Hf2Au on GaAs(001) was studied in ML-DFT-r2SCAN, where its interface energy equals 0.33 J/m².
The point defect Te_O in Sr4O4Se3 [Pm] was studied in ML-r2SCAN with HSE06 band edges (remark: further charges may be stable), where its transition level above valence band (+1/0) equals 0.86 eV.
CrCaO4 [I4_1/amd] was studied in ML-PBEsol+U, where its static permittivity equals 8.3.
the junction between Al0.375Ga0.625As0.8125P0.1875 and In0.25Al0.75As0.125P0.875 grown on GaAs(110) was studied in ML-HSE06 with spin–orbit coupling (remark: this method failed a lab check), where its hole barrier from the first layer into the second equals 0.51 eV.
Within ML-r2SCAN+U, LiTiV2O6 [P1] is found to have a shear modulus of 83 GPa.
Within ML-r2SCAN with HSE06 band edges, Zr5Ge3 on AlSb(110) (remark: this method failed a lab check) is found to have an electron barrier of 0.83 eV.
Within ML-DFT-r2SCAN, the (Ga_Ge + Ge_Ga) defect complex in Ga27Sc3LaSi3Ge2 [P-62m] (charge: 0) is found to have an energy to exchange two nearby atoms of 0.01 eV.
Within ML-DFT-HSE06, the (0001) facet of PbLaAsO6 [P312] (from the bulk band edges) is found to have an ionization energy of 5.98 eV.
Ta(110) on La2SiO5(100) (X1 oxyorthosilicate structure) was studied in ML-r2SCAN+rVV10 (remark: this method failed a lab check), where its work of separation equals 1.49 J/m².
SnAs2O6 [P-31m] was studied in ML-DFT-r2SCAN, where its predicted band gap equals 2.05 eV.
The (1-11) facet of Cd6Al3RbK2S12 [P1] (from the bulk band edges) was studied in ML-DFT-HSE06, where its ionization energy equals 6.24 eV.
Within ML-r2SCAN+rVV10, the (001) facet of Pb7Sb2F20 [P2_1/m] is found to have an ionization energy of 6.97 eV.
Ir2V5Pt [P-4m2] was studied in ML-DFT-r2SCAN, where its bulk modulus equals 264 GPa.
The (001) facet of In2NbTi8TaSb5 [P4/nmm] was studied in ML-DFT-r2SCAN, where its surface energy equals 0.56 J/m2.
amorphous Al0.52Mg0.4Ti0.08O1.34 was studied in ML-r2SCAN+rVV10 (remark: a learned potential made the glass), where its Young's modulus equals 132 GPa.
P63/mcm Y5Ge3(0001) on Fm-3m BaS(100) was studied in ML-r2SCAN+rVV10 with HSE06 band edges (remark: this method failed a lab check), where its electron barrier equals 0.15 eV.
Within ML-DFT-r2SCAN, Al8Cu4Zr [Ccc2] is found to have a predicted band gap of 0.00 eV.
Within ML-DFT-r2SCAN, the (111) surface of Yb5Au3 [I4/mcm] is found to have a work function of 3.01 eV.
Al4GaIrY [P4/mmm] was studied in ML-DFT-r2SCAN, where its predicted band gap equals 0.00 eV.
Within ML-DFT-HSE06, SnMnMgTe3 [Cmcm] is found to have a predicted band gap of 1.03 eV.
ReInMnO7 [P-3] was studied in ML-r2SCANh, where its static permittivity equals 10.2.
In0.0625Al0.75Ga0.1875N/In0.0625Al0.9375N on ZnO(0001) was studied in ML-HSE06 with spin–orbit coupling (remark: this method failed a lab check), where its electron barrier from the first layer into the second equals 0.29 eV.
Within ML-r2SCAN with HSE06's shift, amorphous Al0.65Ti0.19Si0.16O1.68 (remark: a learned potential made the glass; this method failed a lab check) is found to have a predicted Tauc gap of 4.40 eV.
In2AgSbS2 [I-4m2] was studied in ML-r2SCAN+rVV10, where its predicted band gap equals 0.04 eV.
Within ML-r2SCAN+rVV10, the Ru(10-11)/monolayer SnSe2 contact is found to have a unrelaxed work of separation of 6.02 J/m².
Within ML-r2SCAN+D3, amorphous Te0.72Ge0.16Ga0.12 (remark: a learned potential made the glass) is found to have a predicted gap without tail states of 0.95 eV.
PtCoO2 on GaN(10-10) was studied in ML-DFT-r2SCAN, where its interface energy equals -0.34 J/m².
Within ML-DFT-r2SCAN, Be2MgLu2Si2O10 [P-1] is found to have a shear modulus of 87 GPa.
The (112) facet of Ga5CoLa [P4/mmm] was studied in ML-RPBE, where its adsorption energy of S by RPBE equals -1.56 eV.
The (100) facet of Cr2MgO4 [Fd-3m] was studied in ML-RPBE, where its adsorption energy of S by RPBE equals -0.23 eV.
Within ML-DFT-r2SCAN, the (110) surface of Ba6AgIn5 [Cmmm] is found to have a surface energy of 0.50 J/m2.
The (001) facet of Ga7ScN8 [Cm] was studied in ML-DFT-r2SCAN, where its surface energy equals 1.73 J/m2.